According to ML-r2SCAN, Ba$_8$Zn$_{16}$Pd$_7$Pt (P4/mmm) has a predicted band gap E$_g$ of 0.00 eV.